{"formula": "PdRhY₃", "sg": "P-1", "xc": "ML-DFT-r2SCAN", "unscreened plasma frequency [eV]": 2.4}
{"formula": "BeGaMn", "sg": "I4mm", "xc": "ML-r²SCAN, from the Fermi surface", "mean intraband plasma frequency [eV]": 5.2}
{"formula": "Co₂NiPt", "sg": "P4/mmm", "xc": "ML-DFT-r2SCAN", "unscreened plasma frequency [eV]": 6.6}
{"formula": "Ti5B9C", "sg": "Amm2", "xc": "ML-DFT-r2SCAN", "unscreened plasma frequency [eV]": 4.1}
{"formula": "CaGa₃Pt₃Zn₂", "sg": "P4/mmm", "xc": "ML-DFT-r2SCAN", "unscreened plasma frequency [eV]": 5.8}
{"formula": "Zr5Y3B", "sg": "P63/mcm", "xc": "ML-DFT-r2SCAN", "unscreened plasma frequency [eV]": 2.3}
{"formula": "Sn₇Ta", "sg": "P-43m", "xc": "ML-DFT-r2SCAN", "r2SCAN plasma frequency [eV]": 2.9}
{"formula": "Zr3TiRhAuAl3", "sg": "P-6", "xc": "ML-DFT-r2SCAN", "unscreened plasma frequency [eV]": 2.6}
{"formula": "As₃HfScTi₄", "sg": "P3m1", "xc": "ML-DFT-r2SCAN", "unscreened plasma frequency [eV]": 2.2}
{"formula": "Al₄PdPt₅", "sg": "P4/mmm", "xc": "ML-DFT-r2SCAN", "unscreened plasma frequency [eV]": 6.2}
{"formula": "Na₂P₇Rh₁₂", "sg": "R3m", "xc": "ML-DFT-r2SCAN", "unscreened plasma frequency [eV]": 2.3}
{"formula": "Ir₂Pt₈Ta₅V₅", "sg": "P-42m", "xc": "ML-DFT-r2SCAN", "unscreened plasma frequency [eV]": 2.8}
{"formula": "CuPd₂Pt₂", "sg": "R-3m", "xc": "ML-DFT-r2SCAN", "unscreened plasma frequency [eV]": 6.4}
{"formula": "Mn₂Si₂Th", "sg": "I4/mmm", "xc": "ML-DFT-r2SCAN", "unscreened plasma frequency [eV]": 2.0}
{"formula": "PtZn₃Zr₄", "sg": "Pmm2", "xc": "ML-DFT-r2SCAN", "unscreened plasma frequency [eV]": 3.0}
{"formula": "Zr6BAs2", "sg": "P-62m", "xc": "ML-DFT-r2SCAN", "unscreened plasma frequency [eV]": 2.2}
{"formula": "Zr8Cu2Rh3N3", "sg": "P-421m", "xc": "ML-DFT-r2SCAN", "r2SCAN plasma frequency [eV]": 2.3}
{"formula": "GaLa₄Si₃", "sg": "P4/mmm", "xc": "ML-DFT-r2SCAN", "unscreened plasma frequency [eV]": 2.7}
{"formula": "BFe₂MnSi", "sg": "I4/mmm", "xc": "ML-DFT-r2SCAN", "unscreened plasma frequency [eV]": 3.3}
{"formula": "Sn₅Sr₃", "sg": "Cmcm", "xc": "ML-DFT-r2SCAN", "unscreened plasma frequency [eV]": 2.6}
{"formula": "Fe₃₀Ga₄Ge₄OsSi", "sg": "P4/mmm", "xc": "ML-DFT-r2SCAN", "unscreened plasma frequency [eV]": 3.7}
{"formula": "PtRh₂Sb", "sg": "P4/mmm", "xc": "ML-DFT-r2SCAN", "unscreened plasma frequency [eV]": 3.4}
{"formula": "In₂NbO₃", "sg": "Cmcm", "xc": "ML-DFT-r2SCAN", "unscreened plasma frequency [eV]": 3.9}
{"formula": "Mg4Sc3S8", "sg": "C2/m", "xc": "ML-DFT-r2SCAN", "unscreened plasma frequency [eV]": 2.6}
{"formula": "AuPtTe", "sg": "Cmcm", "xc": "ML-DFT-r2SCAN", "unscreened plasma frequency [eV]": 4.7}
{"formula": "Cu₂Mo₂O₅", "sg": "Pmma", "xc": "ML-r²SCAN+rVV10", "unscreened plasma frequency [eV]": 2.0}
{"formula": "AlGa₂Ge", "sg": "P4/mmm", "xc": "ML-DFT-r2SCAN", "unscreened plasma frequency [eV]": 9.9}
{"formula": "As₃Bi₈Se₁₃Sn₄", "sg": "Cm", "xc": "ML-r²SCAN, from the Fermi surface", "mean intraband plasma frequency [eV]": 1.8}
{"formula": "LaY2GaC", "sg": "P4/mmm", "xc": "ML-DFT-r2SCAN", "r2SCAN plasma frequency [eV]": 1.3}
{"formula": "Ca₂Co₃NiPd₃Si₁₃Zr", "sg": "P-6m2", "xc": "ML-DFT-r2SCAN", "unscreened plasma frequency [eV]": 3.6}
{"formula": "Cu₂IrZn₅", "sg": "P4/mmm", "xc": "ML-DFT-r2SCAN", "unscreened plasma frequency [eV]": 6.4}
{"formula": "B₁₂Nb₇P₄Sc₂Ti", "sg": "P-6m2", "xc": "ML-DFT-r2SCAN", "unscreened plasma frequency [eV]": 3.1}